Estimated by a model fitted to DFT

Sc(0001)/NiSi(210) (MnP structure) stack
functional: ML-predicted r2SCAN+rVV10
remark: this method has passed no lab check, and failed one on pairs that react
interfacial work of separation: 3.79 J/m²

TaN(10-10) [P-6m2] on a MoTe2(0001) [P63/mmc] substrate
functional: ML-predicted r2SCAN+rVV10
remark: this method failed a lab check: work of separation
interfacial work of separation: 0.54 J/m²

Pm-3m SrHg(110) on R-3m RbHoS2(0001)
functional: ML-predicted r2SCAN+rVV10
remark: this method failed a lab check: work of separation
interfacial work of separation: 0.29 J/m²

ZrH2(112) [I4/mmm] on a SiGe(110) [F-43m] substrate
functional: ML-predicted r2SCAN+rVV10
remark: this method failed a lab check: work of separation
interfacial work of separation: 2.31 J/m²